Machine-learning estimates, not calculations

When As hopping via vacancies in SiC in F-43m (3C, on C's site, paired with a vacancy of C, charge 0) is calculated with ML-HSE06, the diffusion barrier is 5.09 eV.
When P on Hf's site next to interstitial Cu in baddeleyite-type HfO2 is calculated with surrogate HSE06, the complex binding energy with E_F at the host's own trapped hole's level is 0.01 eV.
We ran ML-estimated HSE06 on Mn migration by the interstitial mechanism in Al2O3 in R-3c (corundum, charge +2) and found that its migration barrier is 3.5 eV.